Surrogate-model predictions

diamond-cubic Ge, Na–Cl complex (Na_{i}–Cl_{i}) by ML-predicted hybrid DFT (HSE06) (remark: shallow levels aren't counted) → (2+/+) CTL above the VBM 0.41 eV
baddeleyite-type HfO2, W–As complex (W_{Hf}–As_{O}) by surrogate hybrid DFT (HSE06) (remark: shallow levels aren't counted) → (+/0) CTL above the VBM 3.34 eV